Approximate values from a learned model for materials that may not exist (not simulated directly):

We ran an ML model of the study of adsorption in HSE06 (starting from r2SCAN's structures) on the (110) surface of CuCoTe2 [I-42d] and found that its adsorption energy of CO by HSE06 is -0.83 eV.

We ran an ML model of the study of adsorption in HSE06+D4 (starting from r2SCAN's structures) on the (2-1-12) surface of YTiSbS6 [P312] and found that its adsorption energy of NH3 by HSE06+D4 is -1.24 eV.

We ran an ML model of the study of adsorption in HSE06+D4 (starting from r2SCAN's structures) on the (110) face of gold strontium boride (Au2SrB18) [P4/mmm] and found that its adsorption energy of S by HSE06+D4 is -2.31 eV.

We ran ML-RPBE on the (100) face of nickel titanium telluride (NiTiTe4) [C2/m] and found that its adsorption energy of OH by RPBE is 0.91 eV.

We ran ML-RPBE on the Mn4Ge3CuAs4(001) surface [P4/nmm] and found that its adsorption energy of H by RPBE is -0.01 eV.

When the (0001) surface of GeTa5N4 [P-6m2] is calculated with an ML model of the study of adsorption in HSE06 (starting from r2SCAN's structures), the adsorption energy of H by HSE06 is -1.06 eV.

We ran ML-RPBE on the NaBTeO5(0001) surface [R3m] and found that its adsorption energy of O by RPBE is 3.40 eV.

We ran an ML model of the study of adsorption in HSE06+D4 (starting from r2SCAN's structures) on the Sc2SiCl2(21-31) surface [R-3m] and found that its adsorption energy of S by HSE06+D4 is -1.29 eV.

When the (011) face of La2Ir2Au intermetallic [Immm] is calculated with ML-r²SCAN, the adsorption energy of S by r2SCAN is -2.85 eV.

When the (110) face of strontium tantalum oxide (SrTa2O6) [P4_2/mnm] is calculated with an ML model of the study of adsorption in HSE06 (starting from r2SCAN's structures), the adsorption energy of H by HSE06 is 0.14 eV.

We ran ML-RPBE on the (1-11) face of lanthanum scandium carbide (LaScC2) [P-1] and found that its adsorption energy of O by RPBE is -2.58 eV.

When the (001) face of silver copper gallium phosphide (Ag4CuGaP) [P4/mmm] is calculated with an ML model of the study of adsorption in HSE06+D4 (starting from r2SCAN's structures), the adsorption energy of N by HSE06+D4 is 1.15 eV.

We ran ML-r²SCAN on the (001) face of V3Rh2Pd2 intermetallic [I4/mmm] and found that its adsorption energy of H by r2SCAN is -0.21 eV.

We ran ML-RPBE on the (211) surface of AlZr6N8 [Fm-3m] and found that its adsorption energy of H by RPBE is -0.90 eV.

When the (110) surface of Sc8Ga2Ru4Pt3 [P-1] is calculated with ML-RPBE, the adsorption energy of O by RPBE is -2.12 eV.

We ran ML-RPBE on the (410) surface of Mg8Mn7Ni4As9 [Pnma] and found that its adsorption energy of H by RPBE is -0.59 eV.

When the (20-21) face of tantalum carbide (Ta2C) [P6_3mc] is calculated with ML-RPBE, the adsorption energy of S by RPBE is -3.28 eV.

When the (310) face of gallium tantalum nitride (GaTa3N4) [Pm-3m] is calculated with ML-BEEF-vdW, on RPBE's structures, the adsorption energy of N by BEEF-vdW is -0.27 eV.

When the (10-1) face of zirconium titanium nitride (ZrTi5N6) [C2/m] is calculated with ML-BEEF-vdW, on RPBE's structures, the adsorption energy of O by BEEF-vdW is -0.85 eV.

We ran ML-r²SCAN on the (010) face of lanthanum niobium oxide (LaNbO4) [P2/c] and found that its adsorption energy of NH3 by r2SCAN is -0.92 eV.

We ran ML-r²SCAN on the (11-21) face of PmAuHg intermetallic [P-62m] and found that its adsorption energy of CO by r2SCAN is -1.07 eV.

We ran ML-BEEF-vdW, on RPBE's structures on the (111) face of titanium silicide (TiSi) [Cmcm] and found that its adsorption energy of H by BEEF-vdW is -0.10 eV.

When the (010) surface of Mn2Fe7Si3 [Cmcm] is calculated with an ML model of the study of adsorption in HSE06 (starting from r2SCAN's structures), the adsorption energy of H by HSE06 is -0.57 eV.

When the (0001) face of manganese chromium nitride (MnCr4N4) [R3m] is calculated with an ML model of the study of adsorption in HSE06 (starting from r2SCAN+rVV10's structures), the adsorption energy of CO by HSE06 is -1.66 eV.